Surrogate-model predictions for real and hypothetical materials (not simulated directly):

Ge<sub>3</sub>Pb<sub>2</sub>O<sub>9</sub> (space group C2, #5)
functional: ML-r2SCAN meta-GGA
electronic permittivity: 4.35

ordered AlZn<sub>0.75</sub>Hg<sub>2.25</sub>Se<sub>0.75</sub>S<sub>3.25</sub> (space group P2<sub>1</sub>, #4)
functional: ML-r2SCAN meta-GGA
electronic permittivity by r2SCAN: 7.02

Sr<sub>6</sub>SSe<sub>5</sub> (space group C2/m, #12)
functional: ML-r²SCAN and r²SCAN+rVV10
electronic permittivity: 4.66

BaBAsO5 (space group P3121)
functional: ML-r2SCAN meta-GGA
electronic permittivity: 2.94

Li<sub>14</sub>Zn<sub>22</sub>S<sub>29</sub> (space group P-42m, #111)
functional: ML-r2SCAN meta-GGA
electronic permittivity: 4.84

KCu<sub>4</sub>(PO<sub>4</sub>)<sub>3</sub> (space group Pmn2<sub>1</sub>, #31)
functional: ML-r²SCAN+U and HSE06
electronic permittivity: 3.10

K<sub>5</sub>V<sub>10</sub>O<sub>27</sub>Cl (space group Pm, #6)
functional: ML-HSE06, on the structure from r²SCAN
electronic permittivity in HSE06: 3.56

LuBO3 (space group P63/m)
functional: ML-PBE0
electronic permittivity: 3.00